Provenance: each value below was estimated by a machine-learned model emulating the named method, and none was calculated or measured. Some random noise has been added.

With ML-estimated r2SCAN, the interfacial segregation energy (energy at the preferred interface site, taking the semiconductor interior as zero) for the alpha-FeSi2/SiGe(001) heterointerface hosting Ag at an interstitial site (remark: an idealized interface) is -2.2 eV.
Method: ML-estimated r2SCAN; property: best-site segregation energy (interface minus semiconductor interior); structure: the Ag interstitial placed at the Sr5Ge3-on-Si(110) interface (remark: an idealized interface); value: -3.0 eV.
What does ML-estimated r2SCAN give for the energy of segregation (dopant at the optimal interface site minus dopant in the semiconductor) of Sb at a site normally held by Si at an interface site in the Cr3Ga (relaxed from COD 1524415)/Si(110) stack (remark: an idealized interface)? -0.8 eV.
The best-site segregation energy (interface minus semiconductor interior) obtained with ML-estimated r2SCAN for the B interstitial sitting between the amorphous Ta0.6Si0.4O2.3 film and the Si(001) surface (remark: an idealized interface; a learned potential made the glass) is about -1.01 eV.
For the NiSi2 (fluorite type)/Si(110) heterointerface hosting interstitial Pt (remark: an idealized interface), the ML-estimated r2SCAN segregation energy per atom (most stable interface position minus a position inside the semiconductor) is -1.2 eV.
What does ML-estimated r2SCAN give for the interfacial segregation energy (energy at the preferred interface site, taking the semiconductor interior as zero) of the Be_Si substitutional defect sitting between the amorphous Sc0.9Hf0.1O1.55 film and the Si(001) surface (remark: an idealized interface; a learned potential made the glass)? about -0.81 eV.
Modelling Be on the Si sublattice at the Si(111) face beneath a layer of ErBi (remark: an idealized interface) with ML-estimated r2SCAN, one finds that the dopant segregation energy is -1.8 eV.
If ML-estimated r2SCAN is used for Au at an interstitial site at an interface site in the HfGe/Si(001) stack (remark: an idealized interface), the resulting interfacial segregation energy is -2.91 eV.
If ML-estimated r2SCAN is used for an extra Ru atom between lattice sites at the Sc/Si(001) interface (remark: an idealized interface), the resulting segregation energy (minimum dopant energy over interface sites minus its energy within the semiconductor) is -2.7 eV.
Estimated bulk-to-interface segregation energy for Se occupying one Si site placed at the Ni3Ge-on-Si(110) interface (remark: an idealized interface) (ML-estimated r2SCAN): -1.63 eV.
We report the ML-estimated r2SCAN segregation energy per atom (most stable interface position minus a position inside the semiconductor) for the Bi/Si(001) heterointerface hosting one Sb atom in place of a host Si atom (remark: an idealized interface) as about -1.1 eV.
